Machine-learning estimates, not calculations

At the ML-estimated HSE06 level, interstitial beryllium paired with interstitial cobalt in silicon shows a pair binding energy for neutral pair from neutral constituents (energy cost of separating the pair) of 0.59 eV.